Machine-learning estimates, not calculations

Au(111) grown on Ti$_2$GaN(0001)
functional: surrogate r²SCAN+rVV10
interfacial work of separation: 4.8 J/m²

HgPo(110) grown on cubic TaN(100)
functional: surrogate r²SCAN+rVV10
interfacial work of separation: 1.59 J/m²

Ta$_2$B(001) grown on TaS$_2$(0001)
functional: surrogate r²SCAN+rVV10
interfacial work of separation: 2.77 J/m²

TiAl$_3$(001) grown on Co$_2$MnAl(100)
functional: surrogate r²SCAN+rVV10
interfacial work of separation: 5.07 J/m²

CaTi$_2$O$_4$(010) grown on Hf$_2$N$_2$S(01$\bar{1}$1)
functional: surrogate r²SCAN+rVV10
remark: this method failed a lab check: work of separation
interfacial work of separation: 2.08 J/m²

Ag(110) grown on Mo$_2$N(101)
functional: surrogate r²SCAN+rVV10
interfacial work of separation: 2.68 J/m²

hexagonal C(0001) grown on TaTe$_2$(20$\bar{1}$)
functional: surrogate r²SCAN+rVV10
interfacial work of separation: 0.33 J/m²

NiAl(110) on Ti-ended Ti5Si3(0001) (Mn5Si3 structure)
functional: surrogate r²SCAN+rVV10
remark: this method has passed no lab check, and failed one on pairs that react
interfacial work of separation: 2.73 J/m²

Ir(001)/RuO$_2$(100) (rutile structure)
functional: surrogate r²SCAN+rVV10
remark: this method has passed no lab check, and failed one on pairs that react
interfacial work of separation: 2.89 J/m²

Ba$_3$Nb$_2$O$_8$(01$\bar{1}$2) grown on Ag$_2$SO$_4$(011)
functional: surrogate r²SCAN+rVV10
interfacial work of separation: 1.04 J/m²

Fm-3m Co2MnSi(110) on R-3m NaInSe2(10-14)
functional: surrogate r²SCAN+rVV10
remark: this method failed a lab check: work of separation
interfacial work of separation: 1.21 J/m²

TaB$_2$(10$\bar{1}$1) grown on Ni(100)
functional: surrogate r²SCAN+rVV10
interfacial work of separation: 4.11 J/m²